Estimated by a model fitted to DFT

{"formula": "Fm-3m DyH2(111) on P-6m2 WC(10-11)", "xc": "ML-r2SCAN+rVV10", "work per unit area to separate the interface into two free surfaces [J m-2]": 2.72}
{"formula": "Tc(0001) deposited on Pt3Ge2(001)", "xc": "ML-r2SCAN+rVV10", "work per unit area to separate the interface into two free surfaces [J m-2]": 3.16}
{"formula": "Cu(110) deposited on LuMg(100)", "xc": "ML-r2SCAN+rVV10", "work per unit area to separate the interface into two free surfaces [J m-2]": 3.72}
{"formula": "Fe4N(110) deposited on fcc Co(100)", "xc": "ML-r2SCAN+rVV10", "work per unit area to separate the interface into two free surfaces [J m-2]": 4.68}
{"formula": "Na(110) deposited on VRh3(100)", "xc": "ML-r2SCAN+rVV10", "work per unit area to separate the interface into two free surfaces [J m-2]": 1.53}
{"formula": "Pmmn CrSBr(001) on I4/mmm CsAuCl3(001)", "xc": "ML-r2SCAN+rVV10", "work per unit area to separate the interface into two free surfaces [J m-2]": 0.15}
{"formula": "Pm-3m LaCd(100) on Fm-3m LaH2(110)", "xc": "ML-r2SCAN+rVV10", "work per unit area to separate the interface into two free surfaces [J m-2]": 1.43}
{"formula": "Pt2Te3(0001) deposited on Ti5Si4(100)", "xc": "ML-r2SCAN+rVV10", "work per unit area to separate the interface into two free surfaces [J m-2]": 1.73}
{"formula": "Y4C5(010) deposited on RbBr(110)", "xc": "ML-r2SCAN+rVV10", "remark": "this method failed a lab check: work of separation", "work per unit area to separate the interface into two free surfaces [J m-2]": 0.73}
{"formula": "Al(111) deposited on RbLuO2(0001)", "xc": "ML-r2SCAN+rVV10", "remark": "this method failed a lab check: work of separation", "work per unit area to separate the interface into two free surfaces [J m-2]": 0.38}
{"formula": "NbO(100) deposited on LiPd(10-10)", "xc": "ML-r2SCAN+rVV10", "work per unit area to separate the interface into two free surfaces [J m-2]": 3.39}
{"formula": "FePt(101) deposited on Pd2Si(11-21)", "xc": "ML-r2SCAN+rVV10", "work per unit area to separate the interface into two free surfaces [J m-2]": 3.46}
{"formula": "HfSi(210) deposited on BaSe3(001)", "xc": "ML-r2SCAN+rVV10", "remark": "this method failed a lab check: work of separation", "work per unit area to separate the interface into two free surfaces [J m-2]": 1.78}
{"formula": "Ce(001) on NbC(001)", "xc": "ML-r2SCAN+rVV10", "remark": "this method has passed no lab check, and failed one on pairs that react", "reversible work per unit area to separate the interface into two free surfaces [J m-2]": 2.37}
{"formula": "MgTiO3(0001) deposited on Ge2Sb2Te5(0001)", "xc": "ML-r2SCAN+rVV10", "work per unit area to separate the interface into two free surfaces [J m-2]": 0.4}
{"formula": "Pnnm Pd2B(010) on F-43m BP(110)", "xc": "ML-r2SCAN+rVV10", "remark": "this method failed a lab check: work of separation", "work per unit area to separate the interface into two free surfaces [J m-2]": 2.49}
{"formula": "Ra(110) deposited on CuMnAs(001)", "xc": "ML-r2SCAN+rVV10", "work per unit area to separate the interface into two free surfaces [J m-2]": 1.87}
{"formula": "Ca4Bi2O(001) deposited on SrTe(100)", "xc": "ML-r2SCAN+rVV10", "work per unit area to separate the interface into two free surfaces [J m-2]": 0.87}
{"formula": "TmMg(100) deposited on KNbO3(100)", "xc": "ML-r2SCAN+rVV10", "remark": "this method failed a lab check: work of separation", "work per unit area to separate the interface into two free surfaces [J m-2]": 1.53}
{"formula": "β-W(100) deposited on tetragonal ZrO2(001)", "xc": "ML-r2SCAN+rVV10", "remark": "this method failed a lab check: work of separation", "work per unit area to separate the interface into two free surfaces [J m-2]": 2.78}
{"formula": "Pt2Si(100) deposited on DyH2(111)", "xc": "ML-r2SCAN+rVV10", "work per unit area to separate the interface into two free surfaces [J m-2]": 2.63}
{"formula": "I4/m Nb5Se4(110) on P-3m1 SrMg2Bi2(10-11)", "xc": "ML-r2SCAN+rVV10", "remark": "this method failed a lab check: work of separation", "work per unit area to separate the interface into two free surfaces [J m-2]": 0.56}
{"formula": "Si(110) deposited on Au2O3(010)", "xc": "ML-r2SCAN+rVV10", "work per unit area to separate the interface into two free surfaces [J m-2]": 4.43}
{"formula": "IrO2(100) deposited on ThRh3(100)", "xc": "ML-r2SCAN+rVV10", "work per unit area to separate the interface into two free surfaces [J m-2]": 3.4}
{"formula": "Rh(111) deposited on CoSn(20-21)", "xc": "ML-r2SCAN+rVV10", "work per unit area to separate the interface into two free surfaces [J m-2]": 3.82}
{"formula": "BaMg2P2(0001) deposited on SiC(100) [F-43m]", "xc": "ML-r2SCAN+rVV10", "work per unit area to separate the interface into two free surfaces [J m-2]": 2.39}
{"formula": "PdTe(10-10) deposited on InAs(100)", "xc": "ML-r2SCAN+rVV10", "remark": "this method failed a lab check: work of separation", "work per unit area to separate the interface into two free surfaces [J m-2]": 0.68}
{"formula": "Pnnm CuSe2(101) on P4/mmm TaRu(110)", "xc": "ML-r2SCAN+rVV10", "work per unit area to separate the interface into two free surfaces [J m-2]": 3.61}
{"formula": "Sr(10-11) deposited on tetragonal YSi2(001)", "xc": "ML-r2SCAN+rVV10", "work per unit area to separate the interface into two free surfaces [J m-2]": 1.77}
{"formula": "Pd(110) deposited on NaYS2(0001)", "xc": "ML-r2SCAN+rVV10", "remark": "this method failed a lab check: work of separation", "work per unit area to separate the interface into two free surfaces [J m-2]": 0.98}
{"formula": "YZn(100) deposited on Sc4C3(110)", "xc": "ML-r2SCAN+rVV10", "remark": "this method failed a lab check: work of separation", "work per unit area to separate the interface into two free surfaces [J m-2]": 2.31}
{"formula": "P-3m1 Ta2C(10-10) on I4/mcm Mo5Si3(100)", "xc": "ML-r2SCAN+rVV10", "work per unit area to separate the interface into two free surfaces [J m-2]": 5.57}